Estimates for ideal, clean interfaces

crystal	method	remark	work of separation [J/m²]
CuZn(110) on top of HfO2(−111) (baddeleyite type)	ML-r²SCAN+rVV10	this method failed a lab check: a work of adhesion's change between two substrates	0.94
Pm-3m TbMg(110) on F-43m GaN(110)	ML-r²SCAN+rVV10	this method failed a lab check: work of separation	2.7
film of orthorhombic NiSi(001) on hexagonal NiSb(0001)	ML-r²SCAN+rVV10	-	3.26
film of fcc Pd(100) on trigonal Ag2F(10-10)	ML-r²SCAN+rVV10	-	1.85
film of orthorhombic Co2Si(001) on orthorhombic BaGeO3(001)	ML-r²SCAN+rVV10	this method failed a lab check: work of separation	1.06
film of cubic LaSb(100) on cubic TiN(100)	ML-r²SCAN+rVV10	-	0.93
film of cubic YSe(100) on tetragonal PrOBr(001)	ML-r²SCAN+rVV10	this method failed a lab check: work of separation	0.65
film of hexagonal Ta3AlC2(0001) on D03 LaMg3(100)	ML-r²SCAN+rVV10	-	2.53
film of cubic CuBr(110) on triclinic Ca2V2O7(001)	ML-r²SCAN+rVV10	-	0.34
film of c-BN(110) on cubic PbS(111)	ML-r²SCAN+rVV10	-	0.43
Pm-3n Nb3Sn(111) on Pm-3n Nb3Te(111)	ML-r²SCAN+rVV10	-	4.48
film of orthorhombic Ru4Si3(001) on C15 YPt2(110)	ML-r²SCAN+rVV10	-	4.15
Mg(0001) on top of Al2O3(100) (β-gallia type)	ML-r²SCAN+rVV10	this method failed a lab check: a work of adhesion's change between two substrates	0.33
film of tetragonal Si3Ge(110) [diamond structure (100)] on rhombohedral LaAlO3(01-12)	ML-r²SCAN+rVV10	-	2.2
film of orthorhombic Pt2Ge3(100) on tetragonal YB4(110)	ML-r²SCAN+rVV10	-	3.07
film of Heusler Co2MnGe(100) on rhombohedral Al4C3(0001)	ML-r²SCAN+rVV10	this method failed a lab check: work of separation	2.72
film of tetragonal MgH2(100) on monoclinic As2Se3(010)	ML-r²SCAN+rVV10	-	0.27
film of orthorhombic Ni3B(001) on hexagonal WC(10-11)	ML-r²SCAN+rVV10	-	4.74
film of trigonal ZrTe2(0001) on fcc Au(111)	ML-r²SCAN+rVV10	-	0.79
film of monoclinic Ta6S(10-1) on c-BN(110)	ML-r²SCAN+rVV10	this method failed a lab check: work of separation	2.13
I4/mmm K2MgH4(001) on Pnma SrHfO3(001)	ML-r²SCAN+rVV10	-	0.46
film of tetragonal Sn(100) on α-B6O(01-12)	ML-r²SCAN+rVV10	this method failed a lab check: work of separation	1.99
film of tetragonal SnO(001) on tetragonal BiOI(001)	ML-r²SCAN+rVV10	-	0.24
film of monoclinic Ni3Sn4(20-1) on rhombohedral RbHoS2(11-20)	ML-r²SCAN+rVV10	this method failed a lab check: work of separation	0.93
Pnma PtGe(011) on Fm-3m Au(110)	ML-r²SCAN+rVV10	-	2.11
Ce(111) on top of B-ended aluminium diboride-type YB2(0001)	ML-r²SCAN+rVV10	this method has passed no lab check, and failed one on pairs that react	5.7
film of antiperovskite Ti3AlN(100) on cubic SrPd2(111)	ML-r²SCAN+rVV10	-	2.14
Fm-3m CoO(100) on P42/mnm FeGa3(101)	ML-r²SCAN+rVV10	-	1.02
film of tetragonal ZrSiSe(001) on monoclinic Al2O3(100)	ML-r²SCAN+rVV10	this method failed a lab check: work of separation	0.3
Fm-3m Co2MnAl(100) on F-43m GaP(100)	ML-r²SCAN+rVV10	this method failed a lab check: work of separation	3.13
film of Ruddlesden-Popper Ca3Ti2O7(100) on cubic LaN(100)	ML-r²SCAN+rVV10	-	1.94
Ir(001) on PbF2(111) (fluorite structure)	ML-r²SCAN+rVV10	this method failed a lab check: a work of adhesion's change between two substrates	1.03